# Properties predicted by machine learning for materials that may not exist (not simulated directly)

ZrRh/a-SiO2 stack by ML-DFT-r2SCAN (remark: a learned potential made the glass) → W_sep (unrelaxed) 2.14 J/m2
SrSnO (P21/m) by ML-DFT-r2SCAN → electron-phonon resistivity at 300 K 34.1 μΩ cm
Ba0.5Ca0.5Hf0.25Ti0.75O3/KTa0.25Nb0.75O3 on a (001) K0.5Na0.5TaO3 substrate by an ML model of a dielectric-dependent hybrid + spin-orbit coupling (remark: this method failed a lab check) → ΔEv (Ba0.5Ca0.5Hf0.25Ti0.75O3 relative to KTa0.25Nb0.75O3) 0.02 eV
Al(111) on Ti5Si3(10−10) (Mn5Si3 structure) by ML-r2SCAN+rVV10 (remark: this method failed a lab check) → ideal work of separation (W_sep) 2.74 J/m2